Estimates from a network trained on simulations.

Calculations on TiCoNiGe (F-43m) with ML-r2SCAN yield a shear modulus of elasticity of 60 GPa.
Calculations on K2CdSbH (P21/m) with ML-r²SCAN+rVV10 yield a shear modulus of elasticity of 10.8 GPa.